tetragonal Sr2BiMnO6 [I4/m]
functional: ML-r²SCAN+U
remark: without LO-TO splitting
ω_max(Γ): 645 cm^-1

orthorhombic SrBr2F4 [Fddd]
functional: ML-PBE0
remark: without LO-TO splitting
ω_max(Γ): 456 cm^-1

orthorhombic La2MnO2Se2 [Cmc2_1]
functional: ML-DFT-r2SCAN
remark: without LO-TO splitting
ω_max(Γ): 466 cm^-1

monoclinic KCoPO4·H2O [Pc]
functional: ML-r²SCAN+U
remark: without LO-TO splitting
ω_max(Γ): 3572 cm^-1

tetragonal BaLa2SiO3N2 [P4/mbm]
functional: ML-r²SCAN+rVV10
remark: without LO-TO splitting
ω_max(Γ): 910 cm^-1

orthorhombic DyMnB4 [Pbam]
functional: ML-DFT-r2SCAN
remark: without LO-TO splitting
ω_max(Γ): 934 cm^-1

monoclinic Mg2ZnSe2S [P2_1]
functional: ML-r²SCAN+rVV10
remark: without LO-TO splitting
ω_max(Γ): 342 cm^-1

cubic TaRe2 [Fd-3m]
functional: ML-DFT-r2SCAN
remark: without LO-TO splitting
ω_max(Γ): 278 cm^-1

Mn3NiP4 [Pm]
functional: ML-DFT-r2SCAN
remark: without LO-TO splitting
ω_max(Γ): 423 cm^-1

InGaTeO6 [P-31c]
functional: ML-DFT-r2SCAN
remark: without LO-TO splitting
ω_max(Γ): 745 cm^-1

monoclinic Y2Ti4O11 [C2/c]
functional: ML-DFT-r2SCAN
remark: without LO-TO splitting
ω_max(Γ): 824 cm^-1

trigonal TaNb2C2HS [P-3m1]
functional: ML-DFT-r2SCAN
remark: without LO-TO splitting
ω_max(Γ): 1156 cm^-1